Approximate values from a learned model for known or invented materials

amorphous 53.8Ta2O5-46.2BaO (mol%) by ML-r2SCAN (remark: a learned potential made the glass) → εs 15.8
Ge3MoN3 (space group P21/c, #14) by ML-r2SCAN → incompressibility 122 GPa